Machine-learned estimates follow: all values approximate what the named method would give, and none is a calculation or measurement. Some random noise has been added.

Next is Na(110) on rhombohedral perovskite-type LaAlO3(11-20) with an amount of Ti equivalent to 0.83 ML between them (remark: this method failed a lab check: a work of adhesion's change between two substrates), where ML-estimated r2SCAN+rVV10 puts the relaxed adhesion energy (work per area to split the interface, minimized over which surface keeps the impurity) at 0.76 J/m2.
Question: For Co(0001)/Ta-ended tungsten carbide-type TaN(10-11) with 7.6 atoms of S per square nanometre between film and substrate (remark: not checked against measurements), what is the relaxed separation work in ML-estimated r2SCAN? Answer: 2.1 J/m².
If ML-estimated r2SCAN+rVV10 is used for K(110) on rock salt-type TiN(110) with S at 3.5 atoms per nm² where the two meet (remark: this method has passed no lab check, and failed one on pairs that react), the resulting work of separation after relaxation is 1.4 J/m2.
Estimated relaxed separation work for TiN(001) on YF3(010) (β-YF3 structure) with 6.3 atoms of C per square nanometre between them (remark: not checked against measurements) (ML-estimated r2SCAN): 0.6 J/m2.
When the interface between Au(111) and scheelite-type BaWO4(001) containing S at 0.15 monolayer coverage (remark: not checked against measurements) is treated with ML-estimated r2SCAN, the relaxed adhesion energy (work per area to split the interface, minimized over which surface keeps the impurity) is 0.1 J/m2.
The table lists the ML-estimated r2SCAN+rVV10 work of separation (relaxed separated slabs minus the joined interface, per unit area, with the impurity on its preferred side) for a film of Ag(001) on Ga2O3(100) (β-gallia structure) with a sheet density of 4.3e14 C atoms per cm² at the interface (remark: this method failed a lab check: a work of adhesion's change between two substrates) as 0.4 J/m².
Next is the Nb(110)/HfO2(-111) (baddeleyite structure) interface with Cr at 11.5 atoms per nm² (remark: this method failed a lab check: a work of adhesion's change between two substrates), where ML-estimated r2SCAN+rVV10 puts the relaxed work of separation at 1.96 J/m².
For a system consisting of the Os(0001)/ReB2(11-20) (rhenium diboride structure) stack with 10.7 atoms/nm² of B between the layers (remark: this method has passed no lab check, and failed one on pairs that react), the ML-estimated r2SCAN+rVV10 film-substrate work of separation (including relaxation, with the impurity remaining on the surface where it is more stable) is 5.1 J/m².
Estimated relaxed work of adhesion for the NiAl(110)/MnP-type NiSi(111) interface with 7.9e14 atoms/cm² of N (remark: this method has passed no lab check, and failed one on pairs that react) (ML-estimated r2SCAN+rVV10): about 2.7 J/m2.
Density functional theory with ML-estimated r2SCAN puts the relaxed work of separation for Mg(0001) bonded to V-ended V3Si(001) (A15 structure) with 1.0e15 O atoms per square centimetre in between (remark: not checked against measurements) at 1.2 J/m².
For Ni(001) on Mg-ended KMgF3(001) (cubic perovskite structure) with 7.6 atoms/nm² of Cl where the two meet (remark: not checked against measurements), the interfacial work of separation at the ML-estimated r2SCAN level of theory is 0.1 J/m².
Property: relaxed separation energy per unit area; system: CuAu(101) deposited over 10.2 Al atoms per square nanometre on molybdenum disilicide-type WSi2(101) (remark: this method has passed no lab check, and failed one on pairs that react); ML-estimated r2SCAN+rVV10 value: 3.3 J/m².
The table lists the ML-estimated r2SCAN relaxed separation work for Ag(001) bonded to delafossite-type PtCoO2(01-12) with 11.6 Ti atoms per square nanometre in between (remark: not checked against measurements) as about 2.41 J/m2.
The relaxed separation work (lower of the values for leaving the impurity on the film or on the substrate) that ML-estimated r2SCAN assigns to the Cr(110)/C-ended tungsten carbide-type WC(0001) interface after the addition of Ti at a coverage of 0.21 ML (remark: not checked against measurements) is about 5.17 J/m2.
Property: relaxed adhesion energy (work per area to split the interface, minimized over which surface keeps the impurity); system: Cd(0001) deposited over a sheet density of 1.1e15 S atoms per cm² on TiO2-ended cubic perovskite-type BaTiO3(001) (remark: not checked against measurements); ML-estimated r2SCAN value: about 0.02 J/m².
